Machine-learning estimates, not calculations

Calculations on rhombohedral LaCuO3 (01-12) on top of monoclinic HfSe3 (001) with estimated r2SCAN+rVV10 (remark: this method failed a lab check: work of separation) yield a work of interfacial separation of 0.7 J m-2.

With estimated r2SCAN+rVV10, we obtain for cubic LaZn (110) on top of trigonal Ti6O (10-10) a work of interfacial separation of 2.6 J m-2.